| formula | method | Schottky barrier Φn [eV] |
|---|---|---|
| Hf-terminated orthorhombic perovskite-type SrHfO3(010) with a Sb(0001) overlayer | ML-r2SCAN+rVV10 with HSE06 band edges | 3.4 |
| La(111) on CaMoO4(001) (scheelite structure) | ML-r2SCAN+rVV10 with HSE06 band edges | 0.5 |
| Ir(001) on Sr-ended SrHfO3(010) (orthorhombic perovskite structure) | ML-r2SCAN+rVV10 with HSE06 band edges | 2.6 |
| SnO2-terminated cubic perovskite-type BaSnO3(001) with a TiN(001) overlayer | ML-r2SCAN+rVV10 with HSE06 band edges | -0.7 |
| TiO2(101) (anatase type) with a Co(0001) overlayer | ML-r2SCAN+rVV10 with HSE06 band edges | 0.2 |
| fluorite-type CaF2(111) with a Ba(110) overlayer | ML-r2SCAN+rVV10 with HSE06 band edges | 1.5 |
| Ga2O3(01−12) (corundum type) with a Be(0001) overlayer | ML-r2SCAN+rVV10 with HSE06 band edges | 0.6 |
| SrO-terminated cubic perovskite-type SrTiO3(001) with an In(101) overlayer | ML-r2SCAN+rVV10 with HSE06 band edges | 0.5 |
| lithium niobate-type LiNbO3(11−20) with an Ir(001) overlayer | ML-r2SCAN+rVV10 with HSE06 band edges | 1.5 |
| sinoite-type Si2N2O(010) with an Ir(001) overlayer | ML-r2SCAN+rVV10 with HSE06 band edges | 4.5 |
| wolframite-type MgWO4(010) with an In(101) overlayer | ML-r2SCAN+rVV10 with HSE06 band edges | 0.7 |
| ilmenite-type MgTiO3(0001) with a Ti(0001) overlayer | ML-r2SCAN+rVV10 with HSE06 band edges | 0.5 |
| Nb(110) on BeAl2O4(100) (olivine structure) | ML-r2SCAN+rVV10 with HSE06 band edges | 4.3 |
| Sr-terminated orthorhombic perovskite-type SrHfO3(010) with a Ti(0001) overlayer | ML-r2SCAN+rVV10 with HSE06 band edges | 1.1 |
| rutile-type SnO2(100) with a Fe(110) overlayer | ML-r2SCAN+rVV10 with HSE06 band edges | -0.4 |
| bismite-type Bi2O3(010) with a Cu3Au(111) overlayer | ML-r2SCAN+rVV10 with HSE06 band edges | 1.3 |
| calcite-type MgCO3(10−14) with a Bi(0001) overlayer | ML-r2SCAN+rVV10 with HSE06 band edges | 2.7 |
| calcite-type CaCO3(10−14) with a NiAl(110) overlayer | ML-r2SCAN+rVV10 with HSE06 band edges | 3.4 |
| zinc blende-type BAs(110) with a NiAl(110) overlayer | ML-r2SCAN+rVV10 with HSE06 band edges | 1.5 |
| orthorhombic perovskite-type CaTiO3(001) with a Co(0001) overlayer | ML-r2SCAN+rVV10 with HSE06 band edges | 0.2 |
| Zr-terminated orthorhombic perovskite-type SrZrO3(010) with a Cu(001) overlayer | ML-r2SCAN+rVV10 with HSE06 band edges | 1.9 |
| Ni(001) on Cu2O(111) (cuprite structure) | ML-r2SCAN+rVV10 with HSE06 band edges | 1.0 |
| Bi(0001) on NaF(110) (rock salt structure) | ML-r2SCAN+rVV10 with HSE06 band edges | 4.2 |
| lithium metasilicate-type Li2SiO3(100) with a Pd(001) overlayer | ML-r2SCAN+rVV10 with HSE06 band edges | 3.7 |
| andalusite-type Al2SiO5(101) with a Cd(0001) overlayer | ML-r2SCAN+rVV10 with HSE06 band edges | 2.4 |
| β-YF3-type YF3(111) with a La(001) overlayer | ML-r2SCAN+rVV10 with HSE06 band edges | 2.5 |
| orthorhombic perovskite-type CaTiO3(001) with a CuAu(101) overlayer | ML-r2SCAN+rVV10 with HSE06 band edges | 0.5 |
| Sr-terminated orthorhombic perovskite-type SrZrO3(101) with a Pb(111) overlayer | ML-r2SCAN+rVV10 with HSE06 band edges | 2.2 |
| CuPd(110) on Li2SiO3(100) (lithium metasilicate structure) | ML-r2SCAN+rVV10 with HSE06 band edges | 3.7 |
| fluorite-type BaF2(111) with an Ir(111) overlayer | ML-r2SCAN+rVV10 with HSE06 band edges | 4.2 |
| rock salt-type LiF(001) with a Pb(111) overlayer | ML-r2SCAN+rVV10 with HSE06 band edges | 6.0 |
| RuAl(110) on InTaO4(−111) (wolframite structure) | ML-r2SCAN+rVV10 with HSE06 band edges | 1.9 |